Machine-learning estimates, not calculations

With ML-predicted HSE06, we obtain for Na in place of one Hf atom paired with substitutional Ti on the Hf sublattice in polar orthorhombic HfO2 (remark: shallow levels aren't counted) a -1/-3 charge-state transition energy above the VBM of 1.65 eV.

Calculations on substitutional W on the Ga site directly beside substitutional Li on the Ga site in β-Ga2O3 with surrogate HSE06 (remark: shallow levels aren't counted) yield a transition level for 0/-1 relative to the VBM of 3.25 eV.